Estimated by a model fitted to DFT

We ran estimated r2SCAN+rVV10 on Cc Cu2SnS3(010) on R-3c LaAlO3(11-20) and found that its work per unit area to separate the interface into two free surfaces is 1.06 J m-2. When ZrH₂(112)/Si₂CN₄(100) is calculated with estimated r2SCAN+rVV10 (remark: this method failed a lab check: work of separation), the work per unit area to separate the interface into two free surfaces is 2.03 J m-2. We ran estimated r2SCAN+rVV10 on P6/mmm LaGa2(0001) on Pm-3n Cr3Si(111) and found that its work per unit area to separate the interface into two free surfaces is 3.79 J m-2. When R32 Ni3Se2(10-11) on P21/m ZrTe3(001) is calculated with estimated r2SCAN+rVV10, the work per unit area to separate the interface into two free surfaces is 0.54 J m-2. When HfB₁₂(110)/Si₂N₂O(110) is calculated with estimated r2SCAN+rVV10 (remark: this method failed a lab check: work of separation), the work per unit area to separate the interface into two free surfaces is 2.79 J m-2. When Fd-3m C(111) on Fm-3m GeTe(110) is calculated with estimated r2SCAN+rVV10, the work per unit area to separate the interface into two free surfaces is 2.6 J m-2. When InBi(001)/hexagonal BN(0001) is calculated with estimated r2SCAN+rVV10 (remark: this method failed a lab check: work of separation), the work per unit area to separate the interface into two free surfaces is 0.29 J m-2. We ran estimated r2SCAN+rVV10 on P21/c MoO2(10-1) on R-3 ZnSnF6(01-12) (remark: this method failed a lab check: work of separation) and found that its work per unit area to separate the interface into two free surfaces is 1.31 J m-2. When N-terminated MoN(112̄0) covered by Sr(111) is calculated with estimated r2SCAN+rVV10 (remark: this method has passed no lab check, and failed one on pairs that react), the reversible work per unit area to separate the interface into two free surfaces is 2.3 J m-2. We ran estimated r2SCAN+rVV10 on BaTiF₆(112̄0)/SnO(001) and found that its work per unit area to separate the interface into two free surfaces is 0.21 J m-2. We ran estimated r2SCAN+rVV10 on NiSi(001)/ScB₂(101̄1) and found that its work per unit area to separate the interface into two free surfaces is 2.96 J m-2. When Rh₂P(111)/Pt₂B(0001) is calculated with estimated r2SCAN+rVV10, the work per unit area to separate the interface into two free surfaces is 3.07 J m-2. When Rh(110)/Hf₃Si₂(100) is calculated with estimated r2SCAN+rVV10, the work per unit area to separate the interface into two free surfaces is 5.72 J m-2. We ran estimated r2SCAN+rVV10 on Fm-3m Ag(100) on Pnna GeAsSe(001) (remark: this method failed a lab check: work of separation) and found that its work per unit area to separate the interface into two free surfaces is 0.7 J m-2. When SrHg(110)/ZrC(100) is calculated with estimated r2SCAN+rVV10, the work per unit area to separate the interface into two free surfaces is 1.51 J m-2. We ran estimated r2SCAN+rVV10 on MnPd(101)/GaAs(100) (remark: this method failed a lab check: work of separation) and found that its work per unit area to separate the interface into two free surfaces is 2.17 J m-2. When P4/mbm Nb3B2(100) on Imma BaAg2(011) is calculated with estimated r2SCAN+rVV10, the work per unit area to separate the interface into two free surfaces is 2 J m-2. When RuB₂(001)/Ni₂Si(100) is calculated with estimated r2SCAN+rVV10, the work per unit area to separate the interface into two free surfaces is 4.71 J m-2. We ran estimated r2SCAN+rVV10 on Fm-3m LuS(100) on P42/mnm V8N(100) and found that its work per unit area to separate the interface into two free surfaces is 2.66 J m-2. When Imm2 Cu2SnTe3(010) on P6/mmm YCu5(0001) is calculated with estimated r2SCAN+rVV10, the work per unit area to separate the interface into two free surfaces is 1.7 J m-2. We ran estimated r2SCAN+rVV10 on HoMg(100)/CaS(100) (remark: this method failed a lab check: work of separation) and found that its work per unit area to separate the interface into two free surfaces is 0.84 J m-2. When MoGe₂(001)/hexagonal CdSe(101̄0) is calculated with estimated r2SCAN+rVV10 (remark: this method failed a lab check: work of separation), the work per unit area to separate the interface into two free surfaces is 1.13 J m-2. We ran estimated r2SCAN+rVV10 on CaAg(010)/Hf(101̄0) and found that its work per unit area to separate the interface into two free surfaces is 1.96 J m-2. We ran estimated r2SCAN+rVV10 on P63/mmc La(0001) on Pm-3m NdZn(111) and found that its work per unit area to separate the interface into two free surfaces is 2.07 J m-2.